Values estimated by a neural network for real and hypothetical materials

ML phosphorene/TaSe2
functional: ML-r2SCAN+rVV10
unrelaxed interfacial cleavage energy: 0.3 J m⁻²

(01-111)-oriented Sb8Te3 surface (space group R-3m)
functional: ML-RPBE
CO adsorption energy (RPBE): 0.0 eV

YPt3 on AlP(110)
functional: ML-r2SCAN
energy per unit interface area: 0.3 J m⁻²

Bi4Ta3IO16 (space group P1), (-111) surface, from the bulk band edges
functional: ML-r2SCAN
ionisation energy: 6.6 eV

W–B–P metallic glass (68 at.% W, 30 at.% B and 2 at.% P)
functional: ML-r2SCAN
remark: a learned potential made the glass; the modulus is about 15% above a fully relaxed glass's
Young's modulus of elasticity: 282 GPa

MgSb2Sr2 (space group Cmc21)
functional: ML-r2SCAN+rVV10
electron effective mass m*: 0.3 m_0

BKO2 (space group R-3m), neutral missing potassium atom, K-rich
functional: ML-r2SCAN
E_form: 4.9 eV

As2BaMn2 (space group I4/mmm), neutral missing barium atom, Ba-rich
functional: ML-r2SCAN
E_form: 3.8 eV

amorphous Hf72Zr20Y8 oxide
functional: ML-r2SCAN with HSE06's shift
remark: a learned potential made the glass; this method failed a lab check
estimated Tauc band gap: 5.3 eV

Fr2LiPS4 (space group Fddd)
functional: ML-r2SCAN+rVV10
effective mass of holes: 2.5 m_0

Al3Fe4Ge2Mn3Pd4 (space group Im-3m)
functional: ML-r2SCAN
formation enthalpy: -0.3 eV per atom

a-SiZrBOx (Si:Zr:B = 73:16:11)
functional: ML-r2SCAN+rVV10
remark: a learned potential made the glass
ρ: 2.6 g/cc